A fitted model's guesses for possibly hypothetical materials (not simulated directly)

## Zn0.4375Mg0.5625Se0.4375Te0.5625/AlxGa1−xSb (x = 0.5) heterojunction, strained to ZnTe (001)
ML-HSE06 + SOC results
remark: this method failed a lab check
valence band offset E_v(Zn0.4375Mg0.5625Se0.4375Te0.5625) − E_v(Al0.5Ga0.5Sb): -1.3 eV

## CdxMg1−xS (x = 0.4375)/Si1−xGex (x = 0.875) heterojunction, strained to MgS0.75Te0.25 (001)
ML-HSE06 + SOC results
remark: this method failed a lab check
valence band offset E_v(Cd0.4375Mg0.5625S) − E_v(Si0.125Ge0.875): -2.3 eV

## GaAs1−xSbx (x = 0.4375)/Si1−xGex (x = 0.5) heterojunction, strained to GaAs (110)
ML-HSE06 + SOC results
remark: this method failed a lab check
valence band offset E_v(GaAs0.5625Sb0.4375) − E_v(Si0.5Ge0.5): 0.4 eV

## In0.75Ga0.25As0.25Sb0.75/In0.4375Ga0.5625As0.375Sb0.625 on GaAs0.25P0.75(001)
ML-HSE06 + SOC results
remark: this method failed a lab check
valence band offset E_v(In0.75Ga0.25As0.25Sb0.75) − E_v(In0.4375Ga0.5625As0.375Sb0.625): 0.2 eV

## Si1−xGex (x = 0.46875)/Si1−xGex (x = 0.5) heterojunction, strained to GaAs (001)
ML-HSE06 + SOC results
remark: this method failed a lab check
valence band offset E_v(Si0.53125Ge0.46875) − E_v(Si0.5Ge0.5): 0.0 eV

## MgSe1−xTex (x = 0.75)/AlAs1−xSbx (x = 0.625) heterojunction, strained to InP (001)
ML-HSE06 + SOC results
remark: this method failed a lab check
valence band offset E_v(MgSe0.25Te0.75) − E_v(AlAs0.375Sb0.625): -1.0 eV

## In0.0625Ga0.9375As0.625Sb0.375/Al0.6875Ga0.3125As0.4375Sb0.5625 heterojunction, strained to GaAs (001)
ML-HSE06 + SOC results
remark: this method failed a lab check
valence band offset E_v(In0.0625Ga0.9375As0.625Sb0.375) − E_v(Al0.6875Ga0.3125As0.4375Sb0.5625): 0.2 eV

## InAs/In0.8125Ga0.1875As on InP(110)
ML-HSE06 + SOC results
remark: this method failed a lab check
valence band offset E_v(InAs) − E_v(In0.8125Ga0.1875As): 0.1 eV

## GaAs/In0.8125Al0.1875As on InP(001)
ML-HSE06 + SOC results
remark: this method failed a lab check
valence band offset E_v(GaAs) − E_v(In0.8125Al0.1875As): 0.2 eV

## ZnTe/CdS0.5625Se0.4375 on ZnTe(110)
ML-HSE06 + SOC results
remark: this method failed a lab check
valence band offset E_v(ZnTe) − E_v(CdS0.5625Se0.4375): 1.0 eV

## In0.75Al0.1875Ga0.0625As0.75Sb0.25/In0.5Al0.5As0.4375P0.5625 heterojunction, strained to GaSb (001)
ML-HSE06 + SOC results
remark: this method failed a lab check
valence band offset E_v(In0.75Al0.1875Ga0.0625As0.75Sb0.25) − E_v(In0.5Al0.5As0.4375P0.5625): 0.3 eV

## AlP1−xSbx (x = 0.125)/GaAs1−xPx (x = 0.5) heterojunction, strained to AlP0.9375Sb0.0625 (001)
ML-HSE06 + SOC results
remark: this method failed a lab check
valence band offset E_v(AlP0.875Sb0.125) − E_v(GaAs0.5P0.5): -0.4 eV

## In0.25Al0.5625Ga0.1875As/InxGa1−xAs (x = 0.4375) heterojunction, strained to GaAs (001)
ML-HSE06 + SOC results
remark: this method failed a lab check
valence band offset E_v(In0.25Al0.5625Ga0.1875As) − E_v(In0.4375Ga0.5625As): -0.4 eV

## AlP1−xSbx (x = 0.1875)/GaAs1−xPx (x = 0.875) heterojunction, strained to GaP (110)
ML-HSE06 + SOC results
remark: this method failed a lab check
valence band offset E_v(AlP0.8125Sb0.1875) − E_v(GaAs0.125P0.875): 0.1 eV

## InxGa1−xN (x = 0.1875)/InxGa1−xN (x = 0.0625) heterojunction, strained to ZnO (0001)
ML-HSE06 + SOC results
remark: this method failed a lab check
valence band offset E_v(In0.1875Ga0.8125N) − E_v(In0.0625Ga0.9375N): 0.1 eV

## InAs1−xPx (x = 0.4375)/Hg0.125Mg0.875S0.6875Te0.3125 heterojunction, strained to In0.125Al0.875Sb (001)
ML-HSE06 + SOC results
remark: this method failed a lab check
valence band offset E_v(InAs0.5625P0.4375) − E_v(Hg0.125Mg0.875S0.6875Te0.3125): 0.7 eV